Surrogate-model predictions

| formula | space group | case | functional | binding energy (positive if they attract) (C_As(-1) + Na_Ga(0) + h⁺ → C_As–Na_Ga(0)) [eV] |
|---|---|---|---|---|
| zinc-blende GaAs | F-43m | C on As's site next to Na on Ga's site | ML-predicted HSE06 | 0.5 |